Surrogate-model predictions

With estimated r²SCAN+rVV10, we obtain for TaN(11-20) [P-6m2]/cubic V₃Sb(100) a work of separation of 4.6 J/m².

With estimated r²SCAN+rVV10, we obtain for MAX-phase Ti₂AlN(0001)/tetragonal SrWO₄(001) (remark: this method failed a lab check: work of separation) a work of separation of 2.02 J/m².

With estimated r²SCAN+rVV10, we obtain for fcc Pt(100)/tetragonal AgAlSe₂(103) (remark: this method failed a lab check: work of separation) a work of separation of 2.34 J/m².

With estimated r²SCAN+rVV10, we obtain for P21/c Co2Al9(001) on Pnnm PtGe2(110) a work of separation of 2.25 J/m².

With estimated r²SCAN+rVV10, we obtain for 413 MAX phase AlTi₄N₃(0001)/cubic FeNi₃(111) a work of separation of 5.56 J/m².

With estimated r²SCAN+rVV10, we obtain for C15 HfMo₂(100)/tetragonal Ir₃Si(001) a work of separation of 6.04 J/m².

Calculations on trigonal CaMg₂Sb₂(0001)/rhombohedral TlErS₂(0001) with estimated r²SCAN+rVV10 yield a work of separation of 0.29 J/m².

Calculations on monoclinic HfZrO₄(001) [ferroelectric hafnia (100)]/cubic BP(100) with estimated r²SCAN+rVV10 yield a work of separation of 2.12 J/m².

With estimated r²SCAN+rVV10, we obtain for rock-salt HoS(100)/hexagonal WN(10-12) a work of separation of 2.59 J/m².

Calculations on Na(110) on VN(110) (rock salt structure) with estimated r²SCAN+rVV10 (remark: this method has passed no lab check, and failed one on pairs that react) yield a work of separation of 1.51 J/m².

With estimated r²SCAN+rVV10, we obtain for hexagonal LaSeF(0001)/cubic Cs₂TeCl₆(111) a work of separation of 0.31 J/m².

Calculations on C15 YRh₂(111)/ZrSi2-type HfGe₂(010) with estimated r²SCAN+rVV10 yield a work of separation of 3.37 J/m².

Calculations on I4/mmm Pr2O2Te(103) on Fm-3m Mg2Si(110) with estimated r²SCAN+rVV10 yield a work of separation of 1.07 J/m².

With estimated r²SCAN+rVV10, we obtain for Sn(100) on HfO2(001) (tetragonal zirconia structure) (remark: this method failed a lab check: a work of adhesion's change between two substrates) a work of separation of 0.46 J/m².

Calculations on P-1 Nb2Se9(001) on I4/mmm K2HgO2(001) with estimated r²SCAN+rVV10 yield a work of separation of 0.18 J/m².

With estimated r²SCAN+rVV10, we obtain for zinc-blende AlSb(110)/rhombohedral TlBiS₂(10-14) a work of separation of 0.82 J/m².

With estimated r²SCAN+rVV10, we obtain for hexagonal Tm(0001)/rhombohedral MgB₉N(0001) (remark: this method failed a lab check: work of separation) a work of separation of 3.02 J/m².

Calculations on Pd(111)/W5Si3-type Mo₅Si₃(101) with estimated r²SCAN+rVV10 (remark: this method has passed no lab check, and failed one on pairs that react) yield a work of separation of 4.51 J/m².

With estimated r²SCAN+rVV10, we obtain for Cmce P(010) on Pnma SrSnO3(001) a work of separation of 0.63 J/m².

With estimated r²SCAN+rVV10, we obtain for orthorhombic MoO₃(100)/rhombohedral RbSmO₂(10-14) a work of separation of 1.14 J/m².

Calculations on Fm-3m Ca(100) on P-3m1 SrMg2Sb2(0001) with estimated r²SCAN+rVV10 (remark: this method failed a lab check: work of separation) yield a work of separation of 1 J/m².

Calculations on Fe(110) on N-ended Ti3AlN(111) (antiperovskite structure) with estimated r²SCAN+rVV10 (remark: this method has passed no lab check, and failed one on pairs that react) yield a work of separation of 4.01 J/m².

Calculations on trigonal PtSe₂(0001)/tetragonal Co₂B(101) with estimated r²SCAN+rVV10 yield a work of separation of 1.79 J/m².

Calculations on hexagonal AuSn(10-11)/trigonal CaMg₂Sb₂(0001) with estimated r²SCAN+rVV10 (remark: this method failed a lab check: work of separation) yield a work of separation of 1.23 J/m².